Machine-learning estimates, not calculations

wurtzite ZnO, 1NN complex of substitutional Al on the Zn site with one Cd atom in place of a host Zn atom by surrogate HSE06 -> binding energy (positive if they attract) (Fermi level at mid-gap) 0.09 eV
cubic BAs, Cd on the B site paired with a Fe interstitial by ML-estimated HSE06 -> binding energy (positive if they attract) (Fermi level at mid-gap) 0.85 eV
4H-SiC in P63mc, one O atom in an interstitial position and a single Te atom replacing C side by side by ML-estimated HSE06 -> binding energy for E_F pinned at mid-gap 0.45 eV
C, W on the C site paired with a C vacancy with charge -2, diamond-cubic by ML-estimated r2SCAN -> migration energy 7.55 eV
diamond cubic Si, Cr_i-Mn_i pair by ML-estimated HSE06 -> fixed-charge binding energy (q = +1) 0.94 eV
TiO2, +3 state of I_O with a neighbouring V_O, rutile by surrogate r2SCAN -> hopping barrier for long-range diffusion 2.09 eV
α-Al2O3, titanium replacing an aluminum atom beside a tin atom occupying an aluminum site by ML-predicted HSE06 -> binding energy (positive if they attract) (Fermi level at the valence band's top) -0.4 eV
β-Ga2O3, As on the O sublattice next to Be at a site normally held by Ga by ML-HSE06 -> E_B (neutral) 2.2 eV